A fitted model's guesses for materials that may not exist.

1. Pd2TiO6 (palladium titanium oxide) (Cmmm): ML-HSE predicted band gap 1.02 eV
2. AuIn2 on β-Ga2O3(-201): ML-r2SCAN with HSE06 band edges (remark: this method failed a lab check) n-type Schottky barrier 0.50 eV
3. a-(Y2O3)0.449(B2O3)0.246(SrO)0.153(MgO)0.153: ML-r2SCAN+rVV10 (remark: a learned potential made the glass) energy of formation from the elements -3.42 eV per atom
4. 1L MoSSe (S side down)/ZrC(100): ML-r2SCAN+rVV10 unrelaxed work of separation W_sep 0.64 J/m²
5. Ca2Ag3TaO6 (calcium silver tantalum oxide) (C2/m): ML-HSE06, on the structure from r2SCANh HSE06 electronic dielectric constant 4.36
6. Ca23MgSn4O32 (calcium magnesium tin oxide) (Cmmm): ML-r²SCAN (remark: without LO-TO splitting) highest-frequency Γ mode without LO–TO splitting 580 cm⁻¹
7. bilayer Fe3S4: ML-r2SCAN+rVV10 (remark: this method failed a lab check) interfacial work of separation 0.381 J/m²
8. Bi4Se (bismuth selenide) (R-3m), (10-11) face: ML-r²SCAN surface formation energy 0.34 J/m²
9. MgAu2GeS4(116) surface (P-42c): ML-r²SCAN ionization energy 6.03 eV
10. a-SiO2/a-HfO2 heterostructure with a ternary oxide interlayer of 50 cation% Ce and 50 cation% Ho: ML-r²SCAN (remark: a learned potential made the glass; this method failed a lab check; the HfO2 is largely crystalline) V_th shift -0.425 V
11. amorphous Co39Si33Al28 oxide: ML-r2SCAN+rVV10 (remark: a learned potential made the glass) dens. 3.41 g/cm3
12. GaAl3Sb4 (gallium aluminum antimonide) (P-43m), Mg at the Ga position (Mg_Ga), at the defect's most favorable μ limit: ML-r2SCAN+rVV10 with HSE06 band edges (remark: further charges may be stable) E_form (E_F at midgap) 0.39 eV
13. PbSn6GeS8 (R3), (10-17) surface: ML-r²SCAN surface formation energy 0.23 J/m²
14. K2Ba4InGa2O10 (Cc): ML-r2SCANh (remark: without LO-TO splitting) highest-frequency Γ mode without LO–TO splitting 720 cm⁻¹
15. bilayer SrHfBr6: ML-r2SCAN+rVV10 (remark: this method failed a lab check) interfacial work of separation 0.222 J/m²
16. Pt3In on GaP(001): ML-r2SCAN with HSE06 band edges (remark: this method failed a lab check) n-type Schottky barrier 1.32 eV
17. Sr2YSbO6 (P2_1/c), Cl at the O position (Cl_O), at the defect's most favorable μ limit: ML-r2SCAN with HSE06 band edges (remark: further charges may be stable) E_form (E_F at midgap) 2.04 eV
18. Sr4Si3TiO12 (P-1): ML-PBE0 static ε_r 11.4
19. monolayer MoTe2 on Ti3C2Cl2: ML-r2SCAN+rVV10 unrelaxed work of separation W_sep 0.26 J/m²
20. a-Ga14Ge11Te45S30 (at.%): ML-r2SCAN with HSE06's shift (remark: a learned potential made the glass; this method failed a lab check) predicted optical band gap (Tauc) 0.75 eV
21. Pnnm CuSe2(101) on C2/m Al2O3(100), fit 2: ML-r2SCAN+rVV10 with HSE06 band edges (remark: this method failed a lab check) n-type Schottky barrier 4.07 eV
22. CaNi2As2 (calcium nickel arsenide) (P4/nmm): ML-r²SCAN enthalpy of formation -0.70 eV per atom
23. Ba3Ra9Ge4O20(001) surface (P4/ncc), from the bulk band edges: ML-HSE ionization energy 3.03 eV
24. Mo3S4 on diamond(110): ML-r2SCAN with HSE06 band edges (remark: this method failed a lab check) n-type Schottky barrier 3.88 eV